Estimates, from a fitted model

For each compound: ML-estimated cell parameter a [Å]; ML-estimated thermal conductivity [W/(m K)]; ML-estimated Debye θ [kelvin]
Ta0.71Nb0.29BO4 [I41/amd, #141] is 6.40, 14, 705
spinel FeRh2S4 is 9.82, 4.8, 329
CsPWO5F [P4/nmm, #129] is 7.76, 2.0, 267
NaCr(SeO4)2 [P-3, #147] is 5.650, 2.8, 349
Er12Fe2.65In2.35 [I4/mmm, #139] is 10.31, 1.0, 210
Li3B6ClO10 [R3m, #160] is 10.32, 3.3, 625
Mn4B6SO12 [I-43m, #217] is 8.43, 7.7, 673
SrZnSi [P63/mmc, #194] is 4.280, 4.0, 338
Ni0.42Cu0.58Ge2 [I4/mcm, #140] is 6.029, 34, 314
Ba2Sr(BiO2)6 [R-3, #148] is 8.83, 1.1, 200
GdTe0.15S0.85 [Fm-3m, #225] is 6.246, 12, 251
Li3Ca0.97Sr0.03MnN3 [R-3, #148] is 5.787, 4.4, 571
Rb4BeAs2 [R-3m] is 5.902, 1.1, 146
K2ZnGe4H20W4 [I41/a, #88] is 9.29, 1.7, 235
DyCoGa [P63/mmc, #194] is 5.218, 6.6, 301
La0.94As0.06 [Fm-3m, #225] is 8.58, 6.2, 152
MnIr4B2P [I4/mcm, #140] is 6.37, 12, 303
Cr3Co3Ni3Ti [Fm-3m] is 4.933, 17, 482
NaTe [P-6m2, #187] is 4.994, 1.0, 169
Sr2BiN2 [I4/mmm] is 4.171, 8, 236
BaZnAsCl [P4/nmm, #129] is 4.445, 1.4, 261
Ni8O41 [R-3, #148] is 7.55, 6.1, 373
Lu2TaTiO7 [Fd-3m, #227] is 8.97, 1.4, 410
HoNi3B2 [P6/mmm] is 5.313, 32, 490
HfCo2Ga4 [I4/mmm, #139] is 8.35, 15, 363
Ge2Pb3O7 [R-3c, #167] is 10.63, 1.9, 235
AlOs3 [Pm-3m] is 3.862, 22, 345
Y6Zn23 [Fm-3m, #225] is 6.69, 25, 328
Eu0.85Ca0.15Cu1.75P2 [I4/mmm, #139] is 4.424, 6.2, 292
Ba2Ce3CF3 [R3] is 6.95, 1.5, 194
Li6VBr8 [Fm-3m, #225] is 9.24, 0.8, 233
HoNiGe2N4 [R-3m, #166] is 4.559, 6.3, 474